Surrogate-model predictions

With estimated HSE06 hybrid DFT, we obtain for C at an interstitial site paired with a substitutional Zn impurity at the Ga site (C_i–Zn_Ga) in wurtzite gallium nitride (remark: shallow levels aren't counted) an E(0/−1) - E_VBM of 2.53 eV. Calculations on F at an interstitial site paired with a substitutional Te impurity at the O site (F_i–Te_O) in α-quartz silica (P3221) with surrogate HSE06 hybrid DFT (remark: shallow levels aren't counted) yield an E(+1/0) - E_VBM of 3 eV. With ML-predicted HSE06 hybrid DFT, we obtain for Li at an interstitial site paired with C at an interstitial site (Li_i–C_i) in wurtzite aluminum nitride (remark: shallow levels aren't counted) an E(0/−1) - E_VBM of 3.18 eV. With ML-HSE06 hybrid DFT, we obtain for Ga on O's site next to interstitial C in rhombohedral LaAlO3 (R-3c) (remark: shallow levels aren't counted) an E(+8/+7) - E_VBM of 0.86 eV. With ML-estimated HSE06 hybrid DFT, we obtain for a substitutional Na impurity at the Hf site paired with a substitutional F impurity at the O site (NaHf–FO) in monoclinic hafnium oxide (remark: shallow levels aren't counted) an E(0/−2) - E_VBM of 1.43 eV. With estimated HSE06 hybrid DFT, we obtain for Ni at an interstitial site paired with a substitutional B impurity at the Si site (Ni_i–B_Si) in 4H-silicon carbide (remark: shallow levels aren't counted) an E(+1/0) - E_VBM of 0.69 eV. Calculations on Re on Ga's site next to Y on Ga's site in zinc-blende GaAs (F-43m) with ML-estimated HSE06 hybrid DFT (remark: shallow levels aren't counted) yield an E(+1/0) - E_VBM of 0.65 eV. Calculations on a substitutional Ti impurity at the Al site paired with a substitutional Sb impurity at the Al site (TiAl–SbAl) in α-alumina (R-3c) with ML-predicted HSE06 hybrid DFT (remark: shallow levels aren't counted) yield an E(+2/+1) - E_VBM of 4.37 eV. Calculations on Na at an interstitial site paired with substitutional Ag (Na_i–Ag_Si) in diamond cubic silicon (Fd-3m) with ML-predicted HSE06 hybrid DFT (remark: shallow levels aren't counted) yield an E(−1/−2) - E_VBM of 1.14 eV. With surrogate HSE06 hybrid DFT, we obtain for Na at an interstitial site paired with a substitutional F impurity at the O site (Na_i–F_O) in monoclinic zirconia (P21/c) (remark: shallow levels aren't counted) an E(+2/0) - E_VBM of 4.81 eV. Calculations on a substitutional Li impurity at the Ga site paired with a substitutional Ba impurity at the Ga site (LiGa–BaGa) in monoclinic gallium oxide with ML-predicted HSE06 hybrid DFT (remark: shallow levels aren't counted) yield an E(0/−1) - E_VBM of 1.74 eV. Calculations on Cl on O's site next to Si on La's site in hexagonal La2O3 (P-3m1) with ML-HSE06 hybrid DFT (remark: shallow levels aren't counted) yield an E(+2/0) - E_VBM of 4.55 eV. With estimated HSE06 hybrid DFT, we obtain for a substitutional La impurity at the Hf site paired with a substitutional Ge impurity at the Zr site (LaHf–GeZr) in monoclinic HZO (Pc) (chemically ordered alloy) (remark: shallow levels aren't counted) an E(+1/0) - E_VBM of 0.67 eV. With surrogate HSE06 hybrid DFT, we obtain for H at an interstitial site paired with a substitutional B impurity at the Mo site (H_i–B_Mo) in 2H-molybdenum disulfide (P63/mmc) (remark: shallow levels aren't counted) an E(0/−1) - E_VBM of 0.15 eV. With ML-estimated HSE06 hybrid DFT, we obtain for a substitutional Sn impurity at the Zn site paired with a substitutional Si impurity at the Ga site (SnZn–SiGa) in monoclinic IGZO (P2/m) (chemically ordered alloy) (remark: shallow levels aren't counted) an E(+3/+2) - E_VBM of 2.71 eV. With ML-HSE06 hybrid DFT, we obtain for a substitutional N impurity at the P site paired with a substitutional Mn impurity at the In site (NP–MnIn) in zinc-blende indium phosphide (F-43m) (remark: shallow levels aren't counted) an E(+1/0) - E_VBM of 0.14 eV.